Values estimated by a neural network.

| formula | symmetry | case | functional | remark | result |
|---|---|---|---|---|---|
| MgBeS2 | Cm | - | ML-r2SCAN | - | electronic permittivity by r2SCAN 4.3 |
| Tl7Bi8O24 | R3 | v(O)^{×}, O-rich regime | ML-r2SCAN | - | formation energy -0.1 eV |
| ScFeAlC | R3m | - | ML-r2SCAN | - | bulk modulus 120 GPa |
| NbSc3C2N2 | R-3m | (0001) surface | ML-r2SCAN | - | work function 4.5 eV |
| CuGa2AsSe2 | I-4m2 | Mg(Cu) | ML-HSE06 | further charges may be stable | transition level above valence band (+1/0) 0.9 eV |
| amorphous Si77Mg23 oxynitride with 32% N | - | - | ML-HSE06 | a learned potential made the glass | predicted gap with tail states 4.4 eV |
| Rb2S3(110)/Sc2O3(100) interface, coincidence cell 2 | - | - | ML-r2SCAN+rVV10 | this method failed a lab check | work of separation 0.8 J/m² |
| CaYAlTiO6 | Pc | - | ML-r2SCAN+U and HSE06 | - | electronic permittivity 4.3 |
| ErNbN2 | R-3 | - | ML-HSE06 | 4f levels left out | predicted band gap 0.0 eV |
| K6ZnS4 | P6_3mc | - | ML-r2SCAN and r2SCAN+rVV10 | - | static dielectric constant 7 |
| Ba2Bi5B10Sb3O40 | P-1 | - | ML-r2SCAN | - | predicted band gap 1.6 eV |
| LiNdSb2 | P4/nmm | - | ML-r2SCAN | - | resistivity at 300 K 32 μΩ cm |